Predictions of a model fitted to DFT for real and hypothetical materials:

| Compound | Symmetry | System | Method | Remark | Transition level above valence band (0/-1) [eV] |
|---|---|---|---|---|---|
| InAgSO2 | I-42d | point defect v_In | ML-r²SCAN with HSE06 band edges | further charges may be stable | 0.4 |
| Al2SeS2 | I41md | F on S's site | ML-r²SCAN with HSE06 band edges | further charges may be stable | 2.6 |
| Y3ScTe6 | Cmc2_1 | point defect Ir_Te | ML-r²SCAN with HSE06 band edges | further charges may be stable | 0.4 |
| Ce2Zr3C4O18 | P1 | point defect v_Zr | ML-r²SCAN with HSE06 band edges | further charges may be stable | 1.3 |
| ErGa3N4 | Cm | point defect Ga_N | ML-HSE | further charges may be stable; 4f levels left out | 2.1 |
| AgAlSe2 | I-42d | point defect Au_Al | ML-r²SCAN with HSE06 band edges | further charges may be stable | 1.0 |
| Ba2InNbO6 | Fm-3m | F on O's site | ML-DD-RSH-CAM | further charges may be stable | 5.3 |
| Zn2Sn2AsP3 | C2 | point defect Cu_Zn | ML-HSE | further charges may be stable | 0.1 |
| AcMg2NbN4 | Pmn2_1 | point defect O_N | ML-DD-RSH-CAM | further charges may be stable | 3.7 |
| MgAl2S4 | R-3m | Ni on Mg's site | ML-r²SCAN+rVV10 with HSE06 band edges | further charges may be stable | 2.6 |
| Cu2Ga2Te3S | C2 | point defect O_S | ML-r²SCAN+rVV10 with HSE06 band edges | further charges may be stable | 1.2 |
| MgCdTe2 | P3m1 | point defect Cd_Te | ML-DD-RSH-CAM | further charges may be stable | 2.4 |
| ZnAl6GeP8 | Cm | point defect C_P | ML-HSE | further charges may be stable | 0.1 |
| Al8SbAs7 | F-43m | Ti on Al's site | ML-r²SCAN with HSE06 band edges | further charges may be stable | 1.6 |
| Lu4Hf3O12 | P-1 | interstitial Hf | ML-HSE | further charges may be stable | 5.7 |
| AgCuCdSiTe4 | I-4 | point defect Mn_Cd | ML-r²SCAN+rVV10 with HSE06 band edges | further charges may be stable | 1.3 |